Neural-network predictions for real and hypothetical materials

[ML-r²SCAN] Ca8As5Cl [I-4]: average electron effective mass = 1.12 m0
[ML-r²SCAN+rVV10] Cs2La9Y6Te16N5 [C2/m]: average electron effective mass = 0.69 m0
[ML-r²SCAN+rVV10] Na2Ca3Sn9HgTe14 [C2/c]: average electron effective mass = 0.264 m0
[ML-r²SCAN+rVV10] Se14H26Br2S10 [P2_1/c]: average electron effective mass = 2.01 m0
[ML-r²SCAN+rVV10] Cs2MgThTe4 [P2/m]: average electron effective mass = 0.66 m0
[ML-r²SCAN+rVV10] C10H20MoF2O2 [P-1]: average electron effective mass = 24.6 m0
[ML-r²SCAN+rVV10] KOH·4H2O [P2_1/c]: average electron effective mass = 0.53 m0
[ML-r²SCAN] VAgBiP3O12 [P-1]: average electron effective mass = 11.5 m0
[ML-r²SCAN+rVV10] Fr2Ag2ZrTe4 [C222]: average electron effective mass = 0.69 m0
[ML-r²SCAN+rVV10] NaLi2In9Se15 [C2/c]: average electron effective mass = 0.168 m0
[ML-r²SCAN+U] Mg2MnSbO6 [P-1]: average electron effective mass = 4.5 m0
[ML-r²SCAN] BaY3F11 [P-1]: average electron effective mass = 2.41 m0
[ML-r²SCAN] Ca2BeAs2 [Cmc21]: average electron effective mass = 0.41 m0
[ML-r²SCAN+rVV10] Fr3InP2 [Ibam]: average electron effective mass = 0.171 m0
[ML-r²SCAN+rVV10] BiZn2O2(AsO4) [Pnma]: average electron effective mass = 0.80 m0
[ML-r²SCAN+rVV10] RbTiO(NO3)3 [P2_1/c]: average electron effective mass = 9.5 m0